Throughout this document, values are a machine-learned model's estimates of what the named functional would produce, not calculations or measurements. Some random noise has been added.

For an extra C atom between lattice sites as a nearest neighbour of Ba substituting for Ge in germanium, we find the ML-HSE06 pair binding energy (energy of the isolated neutral defects minus that of the neutral pair) to be 1.65 eV.
Checked the ML-r2SCAN bulk-to-interface segregation energy for one N atom in an interstitial position at the plane of contact between Zr3Si2 and Ge(111) (remark: an idealized interface) and got -3.4 eV.
The ML-r2SCAN result for the interface segregation energy (lowest-energy interface site minus semiconductor bulk site) of one Mg atom in place of a host Ge atom at the interface that Ge(110) forms with FeGe (remark: an idealized interface) is -1.6 eV.
The ML-HSE06 result for the binding energy of one Al atom in an interstitial position with one P atom in place of a host Ga atom as its nearest neighbour in wurtzite GaN (remark: all defects neutral) is 0.7 eV.
For the nearest-neighbour configuration of a single vacancy and Ca at a site normally held by Si in silicon, ML-HSE06 gives the neutral-pair binding energy as 3.08 eV.
Result for Ga at a site normally held by Sr as a nearest neighbour of an interstitial Al atom in SrTiO3, ML-HSE06 level, pair binding energy (neutral charge states, negative if unbound): about 3.64 eV.
Method: ML-r2SCAN; property: interfacial work of separation (both surfaces relaxed, impurity retained by the one that binds it more strongly); structure: the Al(111)/Si3N4(10-10) (β-silicon nitride structure) stack with F at a coverage of 0.71 ML between the layers (remark: not checked against measurements); value: 2.74 J/m².
